Q: What does ML-r2SCAN meta-GGA give for Fe71Ni14B8W7 metallic glass (remark: a learned potential made the glass)?
A: The average number of nearest neighbors per atom is 12.5.

Task: estimate the ML-r2SCAN+rVV10 result for a-Ge44Y36Se20 (remark: a learned potential made the glass).
Answer: average number of nearest neighbors per atom 6.6

Q: What does ML-r2SCAN+rVV10 give for a-Nb64As18Se18 (remark: a learned potential made the glass)?
A: The average number of nearest neighbors per atom is 10.0.

Q: What does ML-r2SCAN+rVV10 give for amorphous Cr57Si43 at 2.236 g/cm³ (remark: a learned potential made the glass; the potential biases the coordination)?
A: The average number of nearest neighbors per atom is 7.7.

Task: estimate the ML-r2SCAN meta-GGA result for Co69Hf19Fe12 metallic glass (remark: a learned potential made the glass).
Answer: average number of nearest neighbors per atom 12.5

Q: What does ML-r2SCAN+rVV10 give for a-Se97Lu3 (remark: a learned potential made the glass)?
A: The average number of nearest neighbors per atom is 2.2.

Task: estimate the ML-r2SCAN+rVV10 result for a-Ge62Se31Sb7 (remark: a learned potential made the glass).
Answer: average number of nearest neighbors per atom 3.3

Q: What does ML-r2SCAN+rVV10 give for a-Ge64Se19In17 (remark: a learned potential made the glass)?
A: The average number of nearest neighbors per atom is 3.9.

Task: estimate the ML-r2SCAN meta-GGA result for Co80Nb11Al5B4 metallic glass (remark: a learned potential made the glass).
Answer: average number of nearest neighbors per atom 12.4

Q: What does ML-r2SCAN meta-GGA give for amorphous Mo56Si44 (remark: a learned potential made the glass)?
A: The average number of nearest neighbors per atom is 11.9.

Task: estimate the ML-r2SCAN meta-GGA result for a-Ni48N21W16Si15 (remark: a learned potential made the glass).
Answer: average number of nearest neighbors per atom 9.8

Task: estimate the ML-r2SCAN+rVV10 result for a-C88Ba12 (2.230 g/cm3) (remark: a learned potential made the glass; the potential biases the coordination).
Answer: average number of nearest neighbors per atom 3.9

Task: estimate the ML-r2SCAN+rVV10 result for a-Te49Sb31Si20 (remark: a learned potential made the glass).
Answer: average number of nearest neighbors per atom 2.8

Q: What does ML-r2SCAN meta-GGA give for Mo53Zr30P17 metallic glass (remark: a learned potential made the glass)?
A: The average number of nearest neighbors per atom is 12.2.

Task: estimate the ML-r2SCAN meta-GGA result for Fe79B13Mo8 metallic glass (remark: a learned potential made the glass).
Answer: average number of nearest neighbors per atom 12.4

Q: What does ML-r2SCAN+rVV10 give for amorphous As9Se80S11 (remark: a learned potential made the glass)?
A: The average number of nearest neighbors per atom is 2.1.